Machine-learning estimates, not calculations

Compound  Method  Remark  Ideal work of separation [J m⁻²]
WC-type ZrTe (10-11) on cubic TiC (100)  ML-r2SCAN+rVV10  -  1.99
Pm-3m Sr3SnO(100) on Fm-3m TaN(100)  ML-r2SCAN+rVV10  -  1.31
hexagonal Sr (10-10) on hexagonal TaB2 (10-11)  ML-r2SCAN+rVV10  -  1.8
orthorhombic Na2S5 (001) on cubic Cu3TaS4 (100)  ML-r2SCAN+rVV10  -  0.58
rock-salt HgPo (100) on tetragonal SrS2 (112)  ML-r2SCAN+rVV10  this method failed a lab check: work of separation  0.59
C2/m Ni3Sn4(20-1) on Fm-3m Pt(110)  ML-r2SCAN+rVV10  -  3.57
cubic YB6 (111) on TaN (10-10) [P-62m]  ML-r2SCAN+rVV10  -  3.62
tetragonal Ir3Si (110) on trigonal BaMg2As2 (0001)  ML-r2SCAN+rVV10  this method failed a lab check: work of separation  2.84
Fm-3m TbAs(100) on Cmcm Nb2B3(010)  ML-r2SCAN+rVV10  -  2.35
hexagonal BaAg5 (0001) on cubic LaB6 (111)  ML-r2SCAN+rVV10  -  1.57
cubic ZrRh3 (110) on cubic SrN2O6 (110)  ML-r2SCAN+rVV10  this method failed a lab check: work of separation  2.14
trigonal Ag2BaS2 (10-11) on cubic BaZrO3 (100)  ML-r2SCAN+rVV10  -  1.26
Fm-3m Pd(100) on Pm-3m RuAl(110)  ML-r2SCAN+rVV10  -  4.26
β-NaFeO2-structured LiGaO2 (010) with a Sr (111) overlayer  ML-r2SCAN+rVV10  this method failed a lab check: a work of adhesion's change between two substrates  2.02
C15 YNi2 (110) on cubic CsF (110)  ML-r2SCAN+rVV10  this method failed a lab check: work of separation  1.09
orthorhombic SrSn (111) on trigonal SrMg2Sb2 (0001)  ML-r2SCAN+rVV10  this method failed a lab check: work of separation  0.86